Rough figures, taken from calculations and perturbed at random

approximate r2SCAN predicts that vacancy-assisted S on Si sites (with V_Si) with charge -2 in 4H-SiC has a migration barrier (within the (0 0 1) plane) of 4.04 eV. approximate HSE06 gives a vacancy on the Hf site next to a H atom at an interstitial site in HfSiO4 (I41/amd) (remark: v_Hf(-4) may not be converged) a binding energy (positive if they attract) (v_Hf(-4) + H_i(+1) → v_Hf–H_i(-3)) of 3.27 eV. approximate r2SCAN predicts that interstitially diffusing H carrying total charge +1 in LaAlO3 (R-3c) (rhombohedral) has a migration barrier (in all three dimensions) of 0.04 eV. approximate HSE06 predicts that aluminum replacing a zinc atom next to a Li_Zn substitution in InGaZnO4 (P2/m) (an ordered alloy) has a binding energy at E_F = the valence band's top of 0.46 eV. approximate HSE06 gives a nearest-neighbor pair of F on the O site and a F_O substitution in wurtzite ZnO a binding energy of the neutral pair of -1.13 eV. approximate HSE06 predicts that Li on Ga's site next to N on O's site in β-Ga2O3 (C2/m) has a transition level above valence band (+3/+2) of 1.79 eV. approximate HSE06 gives Y substituting for Zr paired with the Al-on-Si substitution at nearest-neighbour distance in zircon, ZrSiO4 (remark: the host may rearrange around Al_Si–Y_Zr(+1)) a binding energy (positive if they attract) (Fermi level at the valence band's top) of -0.05 eV. approximate HSE06 predicts that Ge occupying one Y site adjacent to the N_O substitutional defect in cubic Y2O3 (Ia-3) has a transition level below conduction band (0/-2) of 1.61 eV. approximate HSE06 predicts that Ta on the W site next to a W vacancy in 2H-WSe2 (P63/mmc) (remark: Ta_W–v_W(-3) may not be converged) has a transition level above valence band (-2/-3) of 1.41 eV. approximate HSE06 gives the nearest-neighbour configuration of Zr occupying one Hf site and Ca occupying one Hf site in monoclinic HfO2 (remark: the host may rearrange around Ca_Hf–Zr_Hf(0); the host may rearrange around Ca_Hf(0)) a fixed-charge binding energy (q = 0) of 0.47 eV. approximate r2SCAN predicts that mobile interstitial Fe [0] in BAs (F-43m) (zinc-blende, unpaired electrons: 2) has a migration energy (in all three dimensions) of 2.2 eV. approximate HSE06 gives the Sb_Si-V_Ge pair in SiGe, ordered as zinc blende (the real alloy is random) (remark: Sb_Si–v_Ge(+1) can rearrange into a lower defect; Sb_Si–v_Ge(0) can rearrange into a lower defect; Sb_Si–v_Ge can rearrange into a lower defect; at or just beyond a band edge in HSE06) a depth of the +1/0 level below the CBM of 0.99 eV. approximate HSE06 predicts that strontium substituting for hafnium next to tantalum at a hafnium site in Hf0.5Zr0.5O2 in hafnia's polar orthorhombic form, with Hf and Zr in alternate (001) planes has a binding energy of the complex formed via Sr_Hf(-2) + Ta_Hf(0) → Sr_Hf–Ta_Hf(-2) of 0.27 eV. approximate r2SCAN gives Nb-site Re with an adjacent Nb vacancy in Nb (Im-3m) (bcc) a kinetic barrier to long-range diffusion (in all three dimensions) of 2.05 eV. approximate HSE06 gives Al-site Zr with an adjacent Al vacancy [-2] in Al2O3 (C2/m) (θ-phase) a migration enthalpy (along [0 1 0]) of 2.73 eV. approximate r2SCAN gives Ag interstitial in the +1 charge state in cubic BN a migration barrier (in all three dimensions) of 1.35 eV. approximate HSE06 gives gallium substituting for silicon paired with a nickel interstitial in Si-I a complex binding energy with E_F at mid-gap of 0.15 eV. approximate HSE06 predicts that the F_O substitutional defect next to an empty O lattice site in monoclinic ZrO2 (P21/c) has a binding energy (Fermi level at the conduction band's bottom) of 0.03 eV. approximate r2SCAN gives the S interstitial in the +2 charge state in Y3Al5O12 (Ia-3d) (garnet) an energy barrier for diffusion (excluding formation) (in all three dimensions) of 1.21 eV. approximate HSE06 gives Ga in place of one Si atom next to Hf on the Si site in alpha-quartz SiO2 (P3221) (remark: Ga_Si–Hf_Si(-1) is lower with its parts further apart) a binding energy at E_F = mid-gap of -0.21 eV. approximate r2SCAN gives Ga on Ir moving with a neighbouring V_Ir in Ir (Fm-3m) (fcc) a migration barrier (in all three dimensions) of 2.77 eV. approximate r2SCAN gives interstitial Ar diffusion in ZnSe (F-43m) (zinc-blende, charge 0) a migration enthalpy (in all three dimensions) of 0.68 eV. approximate HSE06 gives an extra, interstitial hydrogen atom beside a missing tin atom in rutile SnO2 (P42/mnm) (remark: v_Sn–H_i can rearrange into a lower defect; v_Sn(-4) may not be converged; v_Sn can rearrange into a lower defect) a binding energy of the pair in charge state -3 of 3.42 eV. approximate HSE06 gives the Al_Ti-Mg_Ti complex in rutile TiO2 (P42/mnm) (remark: sensitive to the host's soft mode) a binding energy for all-neutral constituents of 0.39 eV. approximate HSE06 gives a single Ti atom replacing In adjacent to an interstitial H atom in bixbyite In2O3 a neutral complex dissociation energy of -0.06 eV. approximate HSE06 gives diffusing Mo interstitials in charge state +2 in zinc-blende GaAs (unpaired electrons: 2) (remark: If the spin changes on the way, to 4 unpaired electrons, the barrier in r2SCAN could be as low as 1.17 eV; If the spin changes on the way, to 4 unpaired electrons, the barrier in HSE06 could be as low as 1.20 eV) a hopping barrier for long-range diffusion (in all three dimensions) of 1.11 eV. approximate HSE06 gives the P_Si-H_i complex in beta-Si3N4 a stabilization energy of the pair in P_Si(+1) + H_i(+1) → P_Si–H_i(+2) of -0.58 eV. approximate HSE06 predicts that N on the O site next to Si at a Sc site in bixbyite Sc2O3 has a (+4/+3) level measured from the valence band maximum of 1.38 eV. approximate HSE06 predicts that the S_N-Sc_Ga complex in wurtzite GaN has a complex binding energy with E_F at mid-gap of -0.45 eV. approximate HSE06 gives a single Cl atom replacing O as a nearest neighbour of a single H interstitial in Cu2O (Pn-3m) a 0/-1 thermodynamic level (from VBM) of 1.5 eV. approximate HSE06 gives the first-neighbour pair formed by one Ge atom in place of a host La atom and a vacant La site in hexagonal La2O3 (P-3m1) (remark: the host may rearrange around Ge_La–v_La(-4); Ge_La–v_La(-4) may not be converged; some electrons of Ge_La–v_La(-6) may be the host's own; Ge_La–v_La(-6) may not be converged; Ge_La–v_La can rearrange into a lower defect; the host may rearrange around Ge_La–v_La(-6)) a ε(-4/-6) above the valence band maximum of 4.59 eV. approximate HSE06 predicts that Ti on the Al site in wurtzite AlN has a transition level below conduction band (+1/0) of 1.75 eV.